Machine-learning estimates, not calculations

| Crystal | Functional | Remark | W_sep [J m-2] |
|---|---|---|---|
| Ir2Si(001) on a Cs2GeF6(111) substrate | estimated r²SCAN+rVV10 | this method failed a lab check: work of separation | 0.35 |
| Ru2B3(10-10) on a VH2(110) substrate | estimated r²SCAN+rVV10 | - | 3.73 |
| CuInS2(101) on a SrCN2(11-20) substrate | estimated r²SCAN+rVV10 | - | 1.21 |
| Pm-3m TiIr3(110) on P63/mmc Be(0001) | estimated r²SCAN+rVV10 | - | 5.01 |
| NiSb(0001) on a Cu2O(111) substrate | estimated r²SCAN+rVV10 | this method failed a lab check: work of separation | 2.23 |
| RbO(001) on a KCl(100) substrate | estimated r²SCAN+rVV10 | - | 0.18 |
| LaZn(110) on a Hf3AlN(021) substrate | estimated r²SCAN+rVV10 | - | 2.54 |
| NdPt2(111) on a VRh3(111) substrate | estimated r²SCAN+rVV10 | - | 3.82 |
| Cmcm ZrSi2(021) on Cmcm Pd3S(001) | estimated r²SCAN+rVV10 | - | 2.9 |
| Ni(111) on ZnTiO3(10−14) (ilmenite structure) | estimated r²SCAN+rVV10 | this method failed a lab check: a work of adhesion's change between two substrates | 1.58 |
| Pt3Sn(111) on Nb-ended Nb2AlC(0001) (211 MAX structure) | estimated r²SCAN+rVV10 | this method has passed no lab check, and failed one on pairs that react | 4.86 |
| Bi2O2Te(101) on a BiS2(10-1) substrate | estimated r²SCAN+rVV10 | - | 0.73 |
| TbHg(111) on a LuNiSb(100) substrate | estimated r²SCAN+rVV10 | this method failed a lab check: work of separation | 2.25 |
| GaAs(100) on a CuInO2(11-20) substrate | estimated r²SCAN+rVV10 | - | 1.18 |
| I4/mmm Pt2Si(101) on P4/mmm CuAu(001) | estimated r²SCAN+rVV10 | - | 3.21 |
| MnSb(10-10) on a PbI2(0001) substrate | estimated r²SCAN+rVV10 | this method failed a lab check: work of separation | 0.2 |